Sm3AuO6 (samarium gold oxide) [P-1] was studied in ML-r2SCAN, quasi-harmonic to first order, where its mean linear thermal expansion coefficient at room temperature from r2SCAN equals 7.6 10⁻⁶/K.

Within ML-r²SCAN, Sn2MoO5 [Pna21] is found to have a direction-averaged coefficient of linear thermal expansion (CLTE) at room temperature of 14.2 10⁻⁶/K.